{"formula": "BaTiSi2O7(110)", "sg": "P4bm, no. 100", "xc": "ML-r²SCAN", "ionization energy [eV]": 6.2}
{"formula": "face-centered cubic Au", "case": "dilute limit of Mn doping", "xc": "ML-r²SCAN", "solution enthalpy referenced to the pure solute element [eV]": -0.9}
{"formula": "glassy La21.1Ba8.8Nb8.4O61.6", "xc": "ML-r2SCAN+rVV10", "remark": "a learned potential made the glass", "density (d) [g/cc]": 5.7}
{"formula": "ZrPt3/AlGaN2(000-1) interface", "xc": "ML-r2SCAN with HSE06 band edges", "remark": "this method failed a lab check", "electron Schottky barrier [eV]": 2.3}
{"formula": "Ag(111) on SrMoO4(112) (scheelite structure)", "xc": "ML-r2SCAN+rVV10 with HSE06 band edges", "electron Schottky barrier [eV]": 1.1}
{"formula": "Sr3(BH4)3(BO3)", "sg": "Cmc21", "case": "Sr migration by the interstitial mechanism, charge: 2, path: the easiest", "xc": "ML-r2SCAN on a learned potential's paths", "diffusion energy barrier [eV]": 2.0}
{"formula": "Tb2Hg4PoTe2S", "sg": "R3c, no. 161", "xc": "ML-r2SCAN+rVV10", "remark": "4f levels left out", "predicted E_g [eV]": 0.1}
{"formula": "Sc(SO3)H", "sg": "P2_1/m, no. 11", "case": "N_O defect", "xc": "ML-HSE06", "remark": "further charges may be stable", "E(0/+) - E_VBM [eV]": 1.6}